Machine-learning estimates for real and hypothetical materials:

ML-r2SCAN predicts that HfZr2N2 (space group Immm) has a smallest intraband plasma frequency of 3.65 eV.

ML-r2SCAN gives CuW6Se8 (space group R-3) an unscreened Drude plasma energy of 1.52 eV.

ML-r2SCAN and HSE06 gives Y3FeGaS7 (space group P63) a birefringence of 0.042.

ML-r2SCAN predicts that ThRu2Si2 (space group I4/mmm) has an interband ε_2 at 3 eV of 12.2.